Estimated by a model fitted to DFT

| formula | case | theory | diffusion barrier [eV] |
|---|---|---|---|
| θ-Al2O3 | W_Al bound to a nearest-neighbour Al vacancy, q = 0 | ML-estimated r2SCAN | 3.05 |